Zn11Sn4Ge4Sb4 (space group No. 1) by ML-r²SCAN => rms electron group velocity at EF 4.89 ×10⁵ m/s
Ba2CaAlGe2 (space group No. 72) by ML-r²SCAN => rms electron group velocity at EF 2.88 ×10⁵ m/s
La3MgAl (space group No. 12) by ML-r²SCAN => rms electron group velocity at EF 2.57 ×10⁵ m/s
Ti2Ta4C3Al3 (space group No. 15) by ML-r²SCAN => rms electron group velocity at EF 4.42 ×10⁵ m/s
Y3RuSb6 (space group R-3m) by ML-r2SCAN+rVV10 => rms electron group velocity at EF 5.38 ×10⁵ m/s
Yb3Pd4Si4 (space group Immm) by ML-r²SCAN => rms electron group velocity at EF 2.07 ×10⁵ m/s
InNb3Ag8 (space group No. 20) by ML-r²SCAN => rms electron group velocity at EF 4.33 ×10⁵ m/s
AuSbAs2 (space group No. 12) by ML-r²SCAN => rms electron group velocity at EF 11.1 ×10⁵ m/s
UTaC2 (space group P63/mmc) by ML-r²SCAN => rms electron group velocity at EF 2.38 ×10⁵ m/s
VCr2Rh9 (space group No. 123) by ML-r²SCAN => rms electron group velocity at EF 3.91 ×10⁵ m/s
Y5Ga8Fe3Cu6Ir2 (space group No. 11) by ML-r²SCAN => rms electron group velocity at EF 2.73 ×10⁵ m/s
Nb5Rh4Mn (space group No. 8) by ML-r²SCAN => rms electron group velocity at EF 3.12 ×10⁵ m/s
VRhO4 (space group No. 14) by ML-r2SCAN+U => rms electron group velocity at EF 1.89 ×10⁵ m/s
Ni2CIn2 (space group P4/mbm) by ML-r²SCAN => rms electron group velocity at EF 5.03 ×10⁵ m/s
ordered CuIn1.5Al0.5 (space group No. 115) by ML-r²SCAN => rms electron group velocity at EF 12.5 ×10⁵ m/s
Nb3Sn7FeIn (space group No. 99) by ML-r²SCAN => rms electron group velocity at EF 3.19 ×10⁵ m/s